# A fitted model's guesses

ML-r²SCAN run on Ba₄La₉Y₃B₂Au₂ (space group #5) finished: predicted energy gap including spin-orbit interaction = 0.0 eV
ML-r²SCAN run on Sn₃Fe₆Ga₆Zn₈Sr₁₅ (space group #140) finished: predicted energy gap including spin-orbit interaction = 0.0 eV
ML-r²SCAN run on Pt₇IrMo (space group #42) finished: predicted energy gap including spin-orbit interaction = 0.0 eV
ML-HSE06 run on C₄H₄Ga₂Br₆N₂ (space group #148) finished: predicted energy gap including spin-orbit interaction = 3.5 eV